Surrogate-model predictions

estimated HSE06 run on InGaZnO4 in P2/m, single Zr atom replacing Ga immediately neighbouring Be occupying one Zn site, an ordered alloy (remark: shallow levels aren't counted) finished: transition level above valence band (+2/+1) = 0.01 eV